Estimates, from a fitted model

# ML-estimated phonon thermal conductivity [W m⁻¹ K⁻¹]; ML-estimated average atomic volume [Å³]; ML-estimated shear modulus [GPa]; ML-estimated bulk modulus B [GPa]; ML-estimated thermal conductivity [W/(m K)]
CuHoP2: 5.2 16.81 51 109 24
CaCo1.496Ni0.374As2: 4.38 16.52 43.3 70 13
Ta4Ga20Ni11: 2.76 13.99 71 155 22
Nd0.85Co0.05Sb12Ru3.95: 1.58 23.3 52 100 2.0
Hg2Ga2Se5: 0.82 25.6 19.0 39.7 0.9
NiSc2Se4: 2.52 21.3 31.5 66 2.0
Ta0.92As0.95Ge0.05: 13.7 17.30 96 185 6.8
Ba6Zn4Sb6GeAs2: 0.87 31.6 23.7 40.3 0.9
Ba3Sb1.5Bi0.4165Ge0.0735Te0.01: 0.56 41.9 15.6 28.9 0.61
Cu0.61Ag0.39InTe2: 2.04 30.8 17.3 38.8 1.8
NiP0.96Sb0.04: 5.6 12.80 74 154 18
La0.801Nd0.089Fe4Sb12.02: 1.39 22.5 58 90 1.7
TbCu7.1Ga4.9: 2.23 14.41 53 111 30
Cu3GeO: 1.86 12.99 32.4 99 15
Ca5Mg5.2Ga2Au0.8: 2.01 27.0 20.4 35.7 27
OBiTe3: 0.92 27.5 17.2 41.2 0.77